## amorphous Ge30Te35S35
ML-r2SCAN+rVV10 results
remark: a learned potential made the glass
mean bond length: 2.438 Å

## amorphous Hf0.83Mg0.11Ti0.06O1.89
ML-r2SCAN+rVV10 results
remark: a learned potential made the glass
mean bond length: 2.090 Å

## amorphous As16Ge6Se78
ML-r2SCAN+rVV10 results
remark: a learned potential made the glass
mean bond length: 2.392 Å

## amorphous Ge0.82Zr0.11Ti0.07O2
ML-r2SCAN+rVV10 results
remark: a learned potential made the glass
mean bond length: 1.804 Å